Estimated by a model fitted to DFT

formula & method & work of interfacial separation [J m⁻²] \\
\hline
P6/mmm ThNi2(10-10) on Pm-3n Nb3Sn(110) & ML-estimated r2SCAN+rVV10 & 5.2 \\
cubic Mg$_2$Ge(110) covered by tetragonal ZnSnP$_2$(110) & ML-estimated r2SCAN+rVV10 & 1.4 \\